These calculated values have been blurred a little, so none is exact.

Note that the approximate r2SCAN with HSE06 band edges p-type SBH for GaN(0001) with a ScCo overlayer (remark: this method failed its lab check) is 2.74 eV.
In approximate PBE0, the binding energy of the complex (positive means attraction) for Mg_Si²⁻ + Kᵢ⁺ ⇌ (Mg_Si-Kᵢ)⁻ associated with a defect pair of magnesium at the silicon position and the potassium interstitial in quartz (SiO₂) (#154) is about 2.20 eV.
If approximate HSE06 is used for B on Si's site next to interstitial H in HfSiO4 (I41/amd), the resulting binding energy of the complex (positive means attraction) for neutral pair from neutral constituents is about 6.04 eV.
This section concerns a defect pair of germanium at the aluminum position and germanium at the aluminum position in wurtzite AlN (#186), whose binding energy of the complex (positive means attraction) for neutral pair from neutral constituents in approximate HSE06 is 2.12 eV.
The electron barrier height shift that approximate r2SCAN (Ansatz, on VASP's structure) assigns to Se substituting for Si in plane 1 (site 1, 4 Si neighbors) at the a-Ni₀.₅₀Si₀.₅₀/Si interface, sample 3 is about -0.8 eV.
Here the metastable ε(−/0) − Ev for a defect pair of antimony at the germanium position and a germanium monovacancy in rutile GeO₂ (remark: the host may rearrange around Sb_Ge–v_Ge(0)) is given by approximate HSE06 as about 1.39 eV.
Using approximate r²SCAN, we find that the Em along [0 1 0] for K migration by the interstitial mechanism in Ga2O3 (C2/m, β-phase, charge +1) is about 0.56 eV.
The band offset VBM(In₀.₄₃₇₅Al₀.₁₂₅Ga₀.₄₃₇₅As) − VBM(AlAs₀.₉₃₇₅Sb₀.₀₆₂₅) for In₀.₄₃₇₅Al₀.₁₂₅Ga₀.₄₃₇₅As/AlAs₁₋ₓSbₓ (x = 0.0625), strained to AlAs₀.₆₈₇₅Sb₀.₃₁₂₅ (001), according to approximate HSE06 + SOC, is about 0.35 eV.
Result for a defect pair of lithium at the gallium position and oxygen at the nitrogen position in wurtzite GaN, approximate r²SCAN level, binding energy of the complex (positive means attraction) for Li_Ga⁰ + O_N⁺ ⇌ (Li_Ga-O_N)⁺: 1.0 eV.
Approximate r2SCAN (Ansatz, relaxing) puts the average segregation energy per defect for a Σ3(111) grain boundary in Cu with B at both interstitial site 1 and the tight substitutional site at about -0.50 eV.
The energy of the highest saddle point for an impurity jump obtained with approximate r²SCAN for vacancy-mediated zirconium diffusion on the gallium sublattice in β-Ga₂O₃ (doubly negative) (remark: r2SCAN's barrier changed by -0.36 eV from the smaller supercell to the larger, so it may not be converged in the cell's size) is about 1.95 eV.
Approximate r2SCAN+rVV10 predicts the work of separation (WoS) for cubic PrN(100) on cubic CeO₂(110) to be about 1.62 J/m2.
The metastable ε(3−/2−) − Ev that approximate r²SCAN assigns to a defect pair of carbon at the oxygen position and calcium at the hafnium position in monoclinic HfO₂ is 3.02 eV.
The band offset VBM(Ag₅SbS₄) − VBM(BN) that approximate r2SCAN+rVV10 with HSE06 band edges assigns to orthorhombic Ag₅SbS₄(010) on a hexagonal BN(0001) substrate is 0.59 eV.
